the O2SSb2 (010) surface in Pnnm was studied in ML-r2SCAN+rVV10, where its surface energy γ equals 0.32 J m-2.
the Mg0.25Zn0.75Se/GaP0.1875As0.8125 heterojunction, (110) orientation, at the in-plane lattice constant of GaAs was studied in ML-HSE06+SOC (remark: this method failed a lab check), where its electron barrier from Zn0.75Mg0.25Se into GaAs0.8125P0.1875 equals -0.06 eV.
Within an ML model of a dielectric-dependent hybrid+SOC, the SrTi0.5Sn0.5O3/K0.5Ag0.5Ta0.25Nb0.75O3 heterojunction, (001) orientation, at the in-plane lattice constant of NaNbO3 (remark: this method failed a lab check) is found to have a hole barrier from SrSn0.5Ti0.5O3 into K0.5Ag0.5Ta0.25Nb0.75O3 of -0.85 eV.
HfSi2P4 in R-3m was studied in ML-r2SCAN, where its formation enthalpy equals -0.44 eV per atom.
Within ML-r2SCAN, the F6Na2Ti (101) surface in P42/mnm (from the bulk band edges) is found to have a valence band maximum below the vacuum level of 9.05 eV.
Within ML-r2SCAN, a dilute Ru solute in Re in P63/mmc is found to have an enthalpy of dissolution of the solute from its elemental form of -0.37 eV.
the SrSn0.5Zr0.5O3/YIn0.5Sc0.5O3 heterojunction, (001) orientation, at the in-plane lattice constant of BaSn0.5Ti0.5O3 was studied in an ML model of a dielectric-dependent hybrid+SOC (remark: this method failed a lab check), where its electron barrier from SrZr0.5Sn0.5O3 into YSc0.5In0.5O3 equals 0.09 eV.
Within ML-r2SCAN, GaMnPdRh in I-4m2 is found to have a ħω_p of 3.06 eV.
Mo (110)/Ca2ZnN2 (001) was studied in ML-r2SCAN+rVV10 with HSE06 band edges (remark: this method failed a lab check), where its Φ_Bn equals 0.93 eV.
a-Y0.71B0.29O0.6N0.6 was studied in ML-r2SCAN (remark: a learned potential made the glass), where its static relative permittivity equals 17.8.
Within ML-r2SCAN, the Ir2O4Sr (111) surface in Fd-3m is found to have a valence band maximum below the vacuum level of 2.40 eV.
GeO4Ra2Zn in Cc was studied in ML-r2SCAN+U, where its formation enthalpy equals -2.22 eV per atom.